Surrogate-model predictions

Crystal & Theory & Remark & Ideal work of separation [J/m^2] \\
\hline
TaN (11$\bar{2}$0) [P$\bar{6}$m2] deposited on TiAl (001) & ML-estimated r²SCAN+rVV10 & - & 4.87 \\
Co$_{2}$MnGa (100) deposited on body-centered cubic W (110) & ML-estimated r²SCAN+rVV10 & - & 5.41 \\
P21/m ZrTe3(001) on I-4 ZnIn2Te4(100) & ML-estimated r²SCAN+rVV10 & this method failed a lab check: work of separation & 0.24 \\
Ga(010) on SrMoO4(001) (scheelite structure) & ML-estimated r²SCAN+rVV10 & this method failed a lab check: a work of adhesion's change between two substrates & 0.33 \\